Approximate values: calculated results with some random noise added.

The entry for interstitial H next to interstitial O in monoclinic ZrO2 (P21/c) records the approximate HSE charge-state transition level (3-/-) under the CBM as 0.32 eV.
For a gallium-for-hafnium substitution paired with a tantalum-for-hafnium substitution in monoclinic ordered Hf0.5Zr0.5O2 (Pc, ordered arrangement of the alloy atoms), approximate HSE gives the charge-state transition level (2-/-) under the CBM as 0.65 eV.
Approximate HSE | a nitrogen-for-oxygen substitution paired with a fluorine interstitial defect in monoclinic IGZO (InGaZnO4) (P2/m, ordered arrangement of the alloy atoms) (remark: N_O–F_i(0) can rearrange into a lower defect; the host may rearrange around N_O–F_i(0); N_O–F_i can rearrange into a lower defect) | charge-state transition level (-/0) under the CBM | 0.55 eV
System: Ca on Ga's site next to In on Ga's site in β-Ga2O3 (C2/m); functional: approximate HSE; charge-state transition level (0/+) under the CBM: about 3.9 eV.
For a system consisting of Al on La's site in hexagonal La2O3 (P-3m1), the approximate HSE charge-state transition level (0/+) under the CBM is about 4.69 eV.
We report the approximate HSE charge-state transition level (-/0) under the CBM for a selenium-for-sulfur substitution paired with a molybdenum vacancy defect in molybdenite (molybdenum disulfide) (P6_3/mmc) as 0.24 eV.
For a silicon vacancy defect paired with a hydrogen interstitial defect in sinoite (disilicon dinitride oxide) (remark: v_Si–H_i(-3) may not be converged), approximate HSE gives the charge-state transition level (3-/2-) under the CBM as 3.60 eV.
Going by approximate HSE, the charge-state transition level (2-/-) under the CBM for an oxygen vacancy defect in ferroelectric orthorhombic hafnium oxide should be 0.2 eV.
The approximate HSE value of the charge-state transition level (0/4+) under the CBM for Be on Al's site next to C on N's site in wurtzite AlN (P63mc) (remark: Be_Al–C_N(+4) may not be converged) is about 3.98 eV.
Our approximate HSE estimate of the charge-state transition level (2-/-) under the CBM for a carbon-for-sulfur substitution paired with a niobium-for-tungsten substitution in 2H-tungsten disulfide is about 0.3 eV.
The approximate HSE value of the charge-state transition level (3+/4+) under the CBM for a nitrogen-for-oxygen substitution paired with a silicon-for-indium substitution in bixbyite indium oxide is 1.0 eV.
The approximate HSE functional places the charge-state transition level (2-/-) under the CBM for a vacancy of Si next to interstitial H in alpha-quartz SiO2 (P3221) (remark: v_Si–H_i(-1) may not be converged) at about 3.24 eV.
As for a chlorine-for-carbon substitution in 4H-silicon carbide, the charge-state transition level (0/+) under the CBM with approximate HSE comes out at about 0.77 eV.
Within approximate HSE, the charge-state transition level (2+/3+) under the CBM for arsenic on the boron site paired with arsenic on the boron site in cubic boron arsenide (F-43m) comes to about 1.69 eV.
Turning to a gallium-for-zirconium substitution paired with a hafnium-for-zirconium substitution in monoclinic zirconia (P2_1/c), the approximate HSE charge-state transition level (-/0) under the CBM amounts to about 4.6 eV.
We consider a tungsten-for-hafnium substitution paired with a hydrogen interstitial defect in monoclinic hafnium oxide (remark: some electrons of W_Hf–H_i(-2) may be the host's own; some electrons of W_Hf–H_i(-3) may be the host's own), for which the approximate HSE charge-state transition level (3-/2-) under the CBM is about 0.22 eV.
